Within ML-r²SCAN, Ge5 Li4 O12 (space group #2) is found to have a zero-point vibrational energy (ZPVE) of 79 meV/atom.